Estimated by a model fitted to DFT

Compound  Symmetry  Case  Method  Result
bixbyite Sc2O3  -  1NN complex of the S_O substitutional defect with the P-on-Sc substitution  ML-HSE06  binding energy, neutral complex from neutral partners 1.35 eV
bulk 2H-WS2  -  Ta atom occupying a W site paired with Ta substituting for W  estimated HSE06  binding energy (positive if they attract) (Ta_W(-1) + Ta_W(-1) → Ta_W–Ta_W(-2)) -0.63 eV
monoclinic HfO2  P21/c  nearest-neighbor pair of a Co_i interstitial and Al at a Hf site  ML-estimated HSE06  equilibrium binding energy at the host's own trapped hole's level 0.77 eV
rutile SnO2  P42/mnm  N on O's site next to Y on Sn's site  ML-predicted HSE06  binding energy in the neutral charge state 0.48 eV
bixbyite In2O3  Ia-3  S on O's site next to interstitial Na  ML-HSE06  binding energy (positive if they attract) (between neutral defects) 0.06 eV
c-BN  -  P at a site normally held by B in the first coordination shell of Mg substituting for B  estimated HSE06  binding energy of the complex formed via Mg_B(-1) + P_B(0) → Mg_B–P_B(-1) 0.66 eV
bulk 2H-MoS2  -  first-neighbour pair formed by one Se atom in place of a host S atom and O at a site normally held by S  surrogate HSE06  binding energy for all-neutral constituents 0.01 eV
2H-AlN  -  single Y atom replacing Al paired with Sn at a site normally held by Al at nearest-neighbour distance  ML-estimated HSE06  binding energy, neutral complex from neutral partners 0.18 eV
α-Al2O3  R-3c  N_O-Sb_Al complex  estimated HSE06  binding energy in the neutral charge state 3.01 eV
alpha-Ge  -  extra, interstitial F atom beside F substituting for Ge  ML-predicted HSE06  binding energy (positive if they attract) (Fermi level at mid-gap) 2.08 eV
hexagonal La2O3  -  C on O's site next to Fe on La's site  ML-estimated HSE06  pair binding energy at total charge -2 0.95 eV
4H-SiC  -  bismuth on the carbon site next to silicon on the carbon site  ML-HSE06  binding energy of the neutral pair 0.1 eV
monoclinic ZrO2  P21/c  extra, interstitial F atom beside a Cu atom at an interstitial site  estimated HSE06  E_B (neutral) 4.02 eV
CuAu-I ordered InGaAs2  P-4m2  Al_In-Ge_In complex, an ordered alloy  surrogate HSE06  binding energy (positive if they attract) (Fermi level at the conduction band's bottom) -0.08 eV
hafnon, HfSiO4  -  Zn replacing a Hf atom next to an extra, interstitial K atom  ML-estimated HSE06  binding energy (positive if they attract) (Zn_Hf(-2) + K_i(-1) → Zn_Hf–K_i(-3)) 0.12 eV
wurtzite ZnO  -  As on Zn's site next to a vacancy of Zn  ML-HSE06  pair binding energy (As_Zn(+3) + v_Zn(-1) → As_Zn–v_Zn(+2)) 2.17 eV
wurtzite GaN  -  nearest-neighbor pair of a Ga atom at an interstitial site and the N vacancy  ML-predicted HSE06  energy released by the reaction v_N(+1) + Ga_i(+2) → v_N–Ga_i(+3) 1.27 eV
InGaZnO4  P2/m  Mg on Ga's site next to Mn on In's site, an ordered alloy  estimated HSE06  pair binding energy at total charge -1 0.04 eV
diamond  -  complex of Ag substituting for C and interstitial K  ML-HSE06  charge-conserving binding energy for Ag_C(-1) + K_i(+1) → Ag_C–K_i(0) 3.1 eV
zinc-blende InP  -  nearest-neighbor pair of nickel at an indium site and a C_P substitution  estimated HSE06  binding energy (attraction positive) for C_P(-1) + Ni_In(0) → C_P–Ni_In(-1) 0.1 eV
β-Si3N4  -  V_Si-Be_i pair  surrogate HSE06  binding energy with the Fermi level at mid-gap 5.98 eV
alpha-SnO  -  Cu_Sn-Li_Sn pair  ML-predicted HSE06  binding energy (positive if they attract) (between neutral defects) 0.57 eV
zinc-blende GaAs  -  complex of a Ti atom occupying a Ga site and a F_i interstitial  estimated HSE06  binding energy (attraction positive) for Ti_Ga(+1) + F_i(-1) → Ti_Ga–F_i(0) 0.66 eV
Cu2O  Pn-3m  interstitial Mn atom in the first coordination shell of Cl at a site normally held by O  surrogate HSE06  binding energy of the neutral pair 1.13 eV
α-quartz SiO2  -  F on O's site next to interstitial N  ML-predicted HSE06  fixed-charge binding energy for F_O(+1) + N_i(+1) → F_O–N_i(+2) -0.92 eV
Hf0.5Zr0.5O2 in hafnia's polar orthorhombic form, with Hf and Zr in alternate (001) planes  -  Sr-on-Hf substitution next to a vacancy on the Hf sublattice  ML-predicted HSE06  binding energy (positive if they attract) (Sr_Hf(-2) + v_Hf(-4) → Sr_Hf–v_Hf(-6)) -0.71 eV
rutile GeO2  P42/mnm  Al_Ge-F_i complex  surrogate HSE06  reaction energy gain for Al_Ge(-1) + F_i(+1) → Al_Ge–F_i(0) 1.04 eV
β-Ga2O3  -  Te atom occupying an O site beside N replacing an O atom  ML-predicted HSE06  binding energy for all-neutral constituents 0.29 eV
bixbyite Y2O3  -  Ti on Y's site next to interstitial O  estimated HSE06  fixed-charge binding energy for Ti_Y(+1) + O_i(-2) → Ti_Y–O_i(-1) 0.96 eV
sinoite (Si2N2O)  -  nearest-neighbor pair of tellurium substituting for oxygen and a nitrogen atom occupying an oxygen site  ML-predicted HSE06  binding energy for N_O(0) + Te_O(0) → N_O–Te_O(0) 0.4 eV
wurtzite BeO  -  carbon in place of one oxygen atom paired with lithium on the beryllium site  ML-estimated HSE06  binding energy (positive if they attract) (between neutral defects) 3.25 eV
zinc-blende CdTe  -  B_Cd-S_Te pair  ML-estimated HSE06  charge-conserving binding energy for B_Cd(+1) + S_Te(0) → B_Cd–S_Te(+1) -0.17 eV